Estimated by a model fitted to DFT

A Nb–Lu defect pair (Nb_Al–Lu_Al) in sapphire (aluminum(III) oxide) was studied in ML-predicted HSE06 (remark: shallow levels aren't counted), where its transition level above valence band (+2/+1) equals 3.74 eV. Within ML-predicted HSE06, a Li–K defect pair (Li_i–K_i) in monoclinic zirconium(IV) oxide (remark: shallow levels aren't counted) is found to have a transition level above valence band (+2/0) of 4.8 eV. A Zn–Ag defect pair (Zn_Si–Ag_Si) in beta-trisilicon tetranitride (space group #176) was studied in ML-HSE06 (remark: shallow levels aren't counted), where its transition level above valence band (-2/-3) equals 2.22 eV. Within ML-estimated HSE06, a N–Cd defect pair (N_i–Cd_Al) in 2H-aluminium nitride (remark: shallow levels aren't counted) is found to have a transition level above valence band (+1/0) of 1.2 eV. Within ML-estimated HSE06, a Cl–As defect pair (Cl_O–As_O) in beta-gallium sesquioxide (remark: shallow levels aren't counted) is found to have a transition level above valence band (+4/+2) of 1.41 eV. B on In's site next to Ti on In's site in bixbyite In2O3 (space group Ia-3) was studied in ML-estimated HSE06 (remark: shallow levels aren't counted), where its transition level above valence band (+2/+1) equals 0.48 eV. A Mn–Al defect pair (Mn_i–Al_C) in diamond (carbon) was studied in surrogate HSE06 (remark: shallow levels aren't counted), where its transition level above valence band (+1/0) equals 3.06 eV. A La–Ca defect pair (La_Hf–Ca_Zr) in HfZrO4 (hafnium zirconate) (space group #7) (an ordered alloy) was studied in estimated HSE06 (remark: shallow levels aren't counted), where its transition level above valence band (+1/0) equals 0.7 eV.